Q: What does ML-DFT-r2SCAN give for DyScAlGa(110) surface (space group I-4m2)?
A: The work function is 3.54 eV.

Q: What does ML-DFT-r2SCAN give for FeBeGe2 (space group R3)?
A: The bulk modulus is 106 GPa.

Q: What does ML-DFT-r2SCAN give for Ca4Y2S (space group C2/m)?
A: The plasma frequency is 1.91 eV.

Q: What does an ML model of a dielectric-dependent hybrid + SOC give for the BaHfxTi1−xO3 (x = 0.75)/KTaO3 heterojunction grown on Sr0.5Pb0.5HfO3(001) (remark: this method failed a lab check)?
A: The electron barrier from the first layer into the second is -0.66 eV.

Task: estimate the ML-DFT-r2SCAN result for the (010) surface of CaHf5Zr3S12O5 (space group P2/c).
Answer: adsorption energy of H by r2SCAN 0.54 eV

Q: What does ML-HSE06 + SOC give for the CdTe/InP heterojunction grown on InP(110) (remark: this method failed a lab check)?
A: The electron barrier from the first layer into the second is -0.25 eV.

Q: What does ML-DFT-r2SCAN give for a neutral indium-site vacancy (V_{In}) in Tm2InTe (space group R-3m) (In-rich)?
A: The defect formation energy is 2.08 eV.

Q: What does ML-r2SCAN+rVV10 give for Co(0001) in contact with OsB2(110) (remark: this method failed a lab check)?
A: The work of separation is 4.24 J/m².

Task: estimate the ML-DFT-r2SCAN result for a neutral platinum-site vacancy (V_{Pt}) in YPt7P2 (space group R-3m) (Pt-rich).
Answer: defect formation energy 0.57 eV

Task: estimate the ML-r2SCAN+rVV10 result for EuAl2Te4 (space group Cccm).
Answer: mean electron mass 0.41 electron masses

Q: What does an ML model of the study of adsorption in HSE06+D4 (starting from r2SCAN's structures) give for Ta2ZrIr5B2(100) surface (space group P4/mbm)?
A: The adsorption energy of H by HSE06+D4 is -1.11 eV.

Q: What does ML-DFT-r2SCAN give for Pt3Cu2Al4(112) surface (space group I4/mmm)?
A: The work function is 4.64 eV.

Q: What does ML-DFT-r2SCAN give for Al3Ag2PdRu2 (space group I4/mcm)?
A: The plasma frequency is 4.48 eV.

Q: What does ML-r2SCAN+rVV10 give for SiSb2Br4 (2L) (remark: this method failed a lab check)?
A: The work of separation is 0.192 J/m².

Task: estimate the ML-DFT-r2SCAN result for ScIn7O12 (space group C2/c).
Answer: bulk modulus 170 GPa

Task: estimate the ML-DFT-r2SCAN result for Y7ScTe8As8 (space group P2221).
Answer: bulk modulus 65 GPa

Q: What does an ML model of a learned potential give for As0.41Sb0.25Te0.24Se0.1 glass?
A: The density is 5.44 g/cm³.

Q: What does ML-DFT-r2SCAN give for a neutral silver-site vacancy (V_{Ag}) in Mg3AgAu2 (space group P4/mmm) (Ag-rich)?
A: The defect formation energy is 0.52 eV.

Task: estimate the ML-r2SCAN+U result for Ca3Mg3Cu4Mo2S7O7 (space group Cc).
Answer: mean electron mass 6.0 electron masses

Q: What does ML-DFT-r2SCAN give for ScSi on a ZnO(000-1) substrate?
A: The interface energy is -5.20 J/m².

Q: What does ML-DFT-HSE06 give for Sr2Zr3RuO10 (space group C2/c)?
A: The estimated band gap is 2.35 eV.

Q: What does ML-r2SCAN+U give for LiCu3S2 (space group Ibam) (remark: without LO-TO splitting)?
A: The top optical phonon is 423 cm⁻¹.

Q: What does ML-DFT-r2SCAN give for ScPt3 on H-terminated diamond(111)?
A: The interface energy is 0.65 J/m².

Q: What does ML-DD-RSH-CAM with spin-orbit coupling give for Ag3ScI6 (space group P31m)?
A: The estimated band gap is 3.48 eV.

Task: estimate the ML-DFT-HSE06 result for C10H7CuN7O(001) surface (space group P-1) (from the bulk band edges).
Answer: ionization potential 6.96 eV

Task: estimate the ML-DFT-r2SCAN result for Zr3V6IrPd3Ru2 (space group P1).
Answer: bulk modulus 179 GPa

Q: What does ML-DFT-r2SCAN give for amorphous Ga25Si6Ge69 (remark: a learned potential made the glass)?
A: The static dielectric constant is 20.7.

Q: What does ML-r2SCAN+rVV10 with HSE06 band edges give for an Ir2Si(010) contact on Si2N2O(100) (remark: this method failed a lab check)?
A: The electron barrier is 4.21 eV.

Task: estimate the ML-r2SCAN and r2SCAN+rVV10 result for BaSrO2 (space group I-43m).
Answer: electronic permittivity 3.68

Task: estimate the ML-r2SCAN+U and HSE06 result for Cu2GaCrO4 (space group P-3m1).
Answer: electronic permittivity 5.16

Q: What does ML-DFT-r2SCAN give for SrLaCu4 (space group Pmmm)?
A: The estimated band gap is 0.00 eV.

Task: estimate the ML-r2SCAN+rVV10 with HSE06 band edges result for P63/mmc AlTi4N3(0001) on P-4m2 AlGaAs2(100) [zincblende (110)] (remark: this method failed a lab check).
Answer: electron barrier 0.58 eV